Estimates, from a fitted model

Columns: ML-estimated highest phonon frequency [cm⁻¹]; ML-estimated Vickers hardness [GPa]; ML-estimated Debye temperature Θ_D [K]; ML-estimated temperature of fusion [kelvin]
LiN2PdRb: 921 3.36 270 949
RbTaTi3O9: 944 7.3 420 1835
CdMoH2O5: 2213 2.85 290 883
trifluoroarsine (AsF3): 686 0.87 190 299
CaLiAs: 372 4.04 390 1606
Mg2Zn3Te4Se: 295 1.45 220 1360
TiS2O6: 1186 3.69 320 717
Co2NiSe4: 281 4.27 290 1107
Ca1.84Sr0.16MgSb2: 262 2.95 260 1440
F2: 1108 0.52 160 78.0
KNiC2: 1945 3.66 290 1122
Sr4NaAl2B8I3O18: 1525 5.3 380 1410
YN3O9: 1613 1.33 280 612
Rb2WF6: 599 2.15 220 903
AgCr(GeO3)2: 880 8.2 420 1525
ZnAgH9S3O3: 2927 1.01 260 560